Calculated results with some random noise added

According to approximate HSE06, the V_Te-V_Te complex in sphalerite-type CdTe has a position of the +2/0 level above the VBM of 1.04 eV.
According to approximate HSE06, the 1NN complex of the V_O defect with B on the Si sublattice in α-quartz SiO2 has a thermodynamic charge transition level (0/-1) from the valence band of 5.8 eV.
At the approximate HSE06 level, Cl on C's site in 3C-SiC shows a +2/+1 level, VBM-referenced of 2 eV.
According to approximate HSE06, aluminum substituting for tin paired with an indium atom occupying a tin site in cassiterite (SnO2) has a E(-1/-2) − E_VBM of 0.95 eV.
At the approximate HSE06 level, a complex of the Be_In substitutional defect and P substituting for In at nearest-neighbour separation in zinc-blende InP shows a thermodynamic charge transition level (0/-1) from the valence band of 1.22 eV.
At the approximate HSE06 level, the first-neighbour pair formed by a single Si atom replacing B and the O_N substitutional defect in BN (F-43m) shows a ε(+2/0) above the valence band maximum of 3.91 eV.
At the approximate HSE06 level, substitutional Se on the S sublattice beside F replacing a S atom in 2H-MoS2 (P63/mmc) (remark: F_S–Se_S(0) has its parts in two layers) shows a transition level for +1/0 relative to the VBM of 1.07 eV.
According to approximate HSE06, the Sr-on-Hf substitution in the first coordination shell of N occupying one O site in polar orthorhombic HfO2 has an energy of the +1/0 transition above the valence band top of 2.47 eV.